Machine-learning estimates for possibly hypothetical materials

When a (21-30) slab of ordered Hf₀.₂₅Ti₀.₇₅ in P6₃/mmc, no. 194 is calculated with ML-r2SCAN+rVV10, the work function is 3.61 eV.